These calculated values have been blurred a little, so none is exact

approximate r2SCAN run on TiO2 (I41/amd), Mg_Ti–V_Ti pair in charge state -6, anatase (remark: The guest and the vacancy have formal charges of one sign, so they may repel, and be kept together only by the definition) finished: kinetic barrier to long-range diffusion (along [0 1 0]) = 1.67 eV